Machine-learning estimates, not calculations

{"formula": "Si", "case": "pair made of a substitutional Zn atom and N at an interstitial site", "xc": "estimated HSE", "remark": "shallow levels aren't counted", "(0/1+) charge transition level above the VBM [eV]": 0.28}